Estimated by a model fitted to DFT

Crystal & Method & Remark & Work of separation [J/m²] \\
\hline
Ru7B3(10-10) [P6_3mc] covered by Mo2C(010) [Pbcn] & ML-estimated r2SCAN+rVV10 & - & 4.88 \\
Pm-3m ZrRu(100) on Pnma Ca2Si(100) & ML-estimated r2SCAN+rVV10 & this method failed a lab check: work of separation & 2.53 \\